Crystal, Symmetry, Theory, Result
tetragonal Ag2Pu2Sb, P4/mbm, ML-r²SCAN, max. atomic-sphere spin moment ms 5.11 μ_B
monoclinic C3Ti2Y2, C2/m, ML-r²SCAN, interband part of Im ε(ω) at a photon energy of 3 eV 9.4
ErAgO2, P212121, ML-r²SCAN, highest infrared-active longitudinal optical mode frequency 624 1/cm
tetragonal Ca2MnO6Te, I4/m, ML-r²SCAN+U shifted to the HSE06 gap, long-wavelength index of refraction 1.95